Machine-learning estimates, not calculations

{"compound": "Cu(001) bonded to Ta-terminated ε-TaN-structured TaN(0001)", "method": "ML-estimated r2SCAN+rVV10", "remark": "this method has passed no lab check, and failed one on pairs that react", "work of separation W_sep [J m⁻²]": 4.69}
{"compound": "NaCl-type NdSb(100) with an orthorhombic LaRh(010) overlayer", "method": "ML-estimated r2SCAN+rVV10", "work of separation W_sep [J m⁻²]": 1.16}
{"compound": "rhombohedral CsGeI3(11-20) with a MAX-phase V2GaC(0001) overlayer", "method": "ML-estimated r2SCAN+rVV10", "remark": "this method failed a lab check: work of separation", "work of separation W_sep [J m⁻²]": 1.97}
{"compound": "rutile RuO2(100) with an orthorhombic Ru5Si3(010) overlayer", "method": "ML-estimated r2SCAN+rVV10", "work of separation W_sep [J m⁻²]": 3.1}
{"compound": "rhombohedral KSmS2(0001) with an orthorhombic Ca2Sn(100) overlayer", "method": "ML-estimated r2SCAN+rVV10", "work of separation W_sep [J m⁻²]": 0.82}
{"compound": "Na(110) bonded to Al2SiO5(101)", "method": "ML-estimated r2SCAN+rVV10", "remark": "this method failed a lab check: a work of adhesion's change between two substrates", "work of separation W_sep [J m⁻²]": 0.86}
{"compound": "hexagonal Mo2GaC(0001) with a tetragonal Zr2Ni(110) overlayer", "method": "ML-estimated r2SCAN+rVV10", "work of separation W_sep [J m⁻²]": 4.84}
{"compound": "cubic SrTiO3(110) with a L12 VRh3(100) overlayer", "method": "ML-estimated r2SCAN+rVV10", "remark": "this method failed a lab check: work of separation", "work of separation W_sep [J m⁻²]": 2.07}
{"compound": "rhombohedral RbErS2(10-14) with a cubic Laves phase ZrW2(111) overlayer", "method": "ML-estimated r2SCAN+rVV10", "remark": "this method failed a lab check: work of separation", "work of separation W_sep [J m⁻²]": 1.52}
{"compound": "P-6m2 WC(11-20) on P3112 V6C5(0001)", "method": "ML-estimated r2SCAN+rVV10", "work of separation W_sep [J m⁻²]": 5.27}
{"compound": "hexagonal PtSn(10-11) with a β-Mo2N(100) overlayer", "method": "ML-estimated r2SCAN+rVV10", "work of separation W_sep [J m⁻²]": 2.89}
{"compound": "Cu(001) bonded to YTaO4(−111)", "method": "ML-estimated r2SCAN+rVV10", "remark": "this method failed a lab check: a work of adhesion's change between two substrates", "work of separation W_sep [J m⁻²]": 0.88}